monoclinic Hg3Al2S6 (space group C2/c), (11-1) facet, from the bulk band edges by ML-r2SCAN+rVV10 -> ionisation energy 6.44 eV
monoclinic Ga2O3 (space group C2/m), interstitial C atom by an ML model of the study of a defect (r2SCAN, against HSE06's band edges) (remark: further charges may be stable) -> defect formation energy for a midgap Fermi level, minimized over the allowed atomic chemical potentials 3.34 eV
rhombohedral SrSnC (space group R-3m), (01-15) facet by ML-DFT (r2SCAN) -> electron work function 3.20 eV
a-Ta2O5–GeO2–SiO2–WO3 (39.9 mol% Ta2O5, 28 mol% GeO2, 16.8 mol% SiO2, 15.4 mol% WO3) by ML-r2SCAN+rVV10 (remark: a learned potential made the glass) -> mass density ρm 5.95 g/cc
amorphous P77Nb23 oxynitride with 50% N by ML-r2SCAN+rVV10 (remark: a learned potential made the glass) -> mass density ρm 3.47 g/cc
tetragonal VCo3 (space group I4/mmm) by ML-DFT (r2SCAN) -> electron-phonon resistivity at 300 K 15.3 μΩ cm
a-ZrO2–SiO2–CaO (42 mol% ZrO2, 34 mol% SiO2, 24 mol% CaO) by ML-r2SCAN+rVV10 (remark: a learned potential made the glass) -> formation energy -3.37 eV atom⁻¹
Mg3Si5 (space group R32) by ML-DFT (r2SCAN) -> formation enthalpy 0.11 eV atom⁻¹
a-TiO2–HfO2–Al2O3–Y2O3 (49.1 mol% TiO2, 31.1 mol% HfO2, 10.8 mol% Al2O3, 9 mol% Y2O3) by ML-r2SCAN+rVV10 (remark: a learned potential made the glass) -> formation energy -3.51 eV atom⁻¹
Tl(0001)/LaScO3(010) (orthorhombic perovskite structure) interface by ML-r2SCAN+rVV10 with HSE06 band edges -> n-type barrier height 2.65 eV
Li3CuS2 (space group Ibam) by ML-r2SCANh -> εs 8.7
orthorhombic ordered Sn0.875Ge0.125O2 (space group Immm), Li substituting for Sn, in the growth that favours it most by ML-r2SCAN with HSE06 band edges (remark: further charges may be stable) -> defect formation enthalpy with the Fermi energy at midgap 4.54 eV